Crystal	Space group	Functional	Rms Fermi velocity [×10⁵ m/s]
LaSrIr	P4/nmm	ML-r²SCAN	4.5
YPt2Se3	C2/m	ML-r2SCAN+rVV10	3.5
Nb4Zn16Pt15Rh5	Cmmm	ML-r²SCAN	4.2
Ir2CoGa	Fm-3m	ML-r²SCAN	3.4
La2IrZr	Fdd2	ML-r²SCAN	2.3
La3CaNi2	C2/m	ML-r²SCAN	2.5
AuRhTe4	C2/m	ML-r2SCAN+rVV10	6.5
Ba4SrInY5	P-6m2	ML-r²SCAN	1.9
Bi2VO4	C2/m	ML-r2SCAN+U	3.7
Mg4NiRh3	R-3m	ML-r²SCAN	6.7
ZrCuGa3	Immm	ML-r²SCAN	6.1
Mg3Zn2CdGa12	P3	ML-r²SCAN	9
Ti2MoZn	Imma	ML-r²SCAN	3.4
Al6CuPdRu8	P4mm	ML-r²SCAN	3.9
PtAgAs2	P-3m1	ML-r²SCAN	8
Sr8Zn18AgPd6	R3m	ML-r²SCAN	4.5